Machine-learning estimates, not calculations

When a complex of an In atom occupying a Si site and a Sc_Si substitution in 4H-SiC in P63mc is calculated with ML-estimated HSE06, the binding energy with the Fermi level at the valence band's top is 0.17 eV. We ran estimated HSE06 on a complex of beryllium replacing a gallium atom and hafnium replacing a gallium atom in wurtzite GaN and found that its complex binding energy with E_F at the conduction band's bottom is 0.59 eV. When the P_Hf-Ta_Hf complex in m-HfO2 is calculated with ML-estimated HSE06, the defect-pair binding energy for P_Hf(-1) + Ta_Hf(+1) → P_Hf–Ta_Hf(0) is 0.43 eV. When the nearest-neighbour pair of substitutional P on the Al site and Sb at a site normally held by Al in theta-Al2O3 in C2/m is calculated with ML-HSE06, the fixed-charge binding energy (q = +2) is 0.57 eV. We ran ML-predicted HSE06 on the I_O substitutional defect and the Lu_Zr substitutional defect on neighbouring sites in monoclinic ZrO2 in P21/c and found that its pair binding energy at total charge +2 is 1.02 eV. When Be at a site normally held by Si and one Li atom in place of a host Si atom on neighbouring sites in alpha-quartz SiO2 in P3221 is calculated with estimated HSE06, the binding energy evaluated at the valence band's top is 2.47 eV.